Machine-learning estimates, not calculations

Formula, System, Theory, Result
4H-SiC, "C-vacancy-assisted migration of C-site In, neutral charge state", estimated r²SCAN, migration barrier 4.99 eV
monoclinic ZrO2, H-Li pair (H_i–Li_Zr), ML-predicted HSE, complex binding energy for Li_Zr^{3-} + H_i^{1-} ⇌ (Li_Zr–H_i)^{4-} (positive = bound) -0.26 eV